Estimated by a model fitted to DFT

When Pm-3m YbIn(100) on R-3m Bi(0001) is calculated with ML-estimated r²SCAN+rVV10, the work of separation is 1.2 J/m².

We ran ML-estimated r²SCAN+rVV10 on hexagonal WS2(0001)/trigonal Tm2O2S(0001) and found that its work of separation is 0.4 J/m².

We ran ML-estimated r²SCAN+rVV10 on L12 ThRh3(110)/tetragonal PdHg(111) and found that its work of separation is 3.2 J/m².

We ran ML-estimated r²SCAN+rVV10 on orthorhombic IrGe(011)/δ-Ni2Si(100) and found that its work of separation is 3.1 J/m².

We ran ML-estimated r²SCAN+rVV10 on hexagonal La(0001)/orthorhombic FeP2(010) (remark: this method failed a lab check: work of separation) and found that its work of separation is 2.9 J/m².

We ran ML-estimated r²SCAN+rVV10 on trigonal Sc2C(0001)/cubic ScSb(100) and found that its work of separation is 2.2 J/m².

When MAX-phase Ti2AlN(0001)/B2 HoRh(110) is calculated with ML-estimated r²SCAN+rVV10, the work of separation is 3.7 J/m².

When cubic Si(111)/tetragonal Tb2O2Te(101) is calculated with ML-estimated r²SCAN+rVV10, the work of separation is 1.5 J/m².

We ran ML-estimated r²SCAN+rVV10 on fcc Ag(110)/SiO2(001) [I-42d] (remark: this method failed a lab check: work of separation) and found that its work of separation is 1.2 J/m².

When Pm-3m ZrRu(110) on Pa-3 MgSe2(110) is calculated with ML-estimated r²SCAN+rVV10 (remark: this method failed a lab check: work of separation), the work of separation is 2.8 J/m².

We ran ML-estimated r²SCAN+rVV10 on P63/mmc Cd(10-10) on Cmcm BaPd(010) and found that its work of separation is 1.3 J/m².

We ran ML-estimated r²SCAN+rVV10 on orthorhombic LaAsTe(101)/tetragonal Cu2CdSnS4(001) and found that its work of separation is 0.5 J/m².